Rough figures, taken from calculations and perturbed at random

With approximate HSE06, we obtain for C on Al's site next to Ti on Al's site in α-Al2O3 (space group R-3c) (remark: C_Al–Ti_Al(0) has rearranged away from the named sites) a transition level above valence band (+2/0) of 3.57 eV.

With approximate HSE06, we obtain for As on Si's site next to a vacancy of C in 4H-SiC (space group P63mc) a transition level above valence band (+3/+2) of 0.29 eV.